Rough figures, taken from calculations and perturbed at random

approximate HSE06 run on baddeleyite-type HfO2, (F_i–H_i) defect complex (remark: F_i–H_i can rearrange into a lower defect) finished: transition level (0/2-) above E_v = 4.3 eV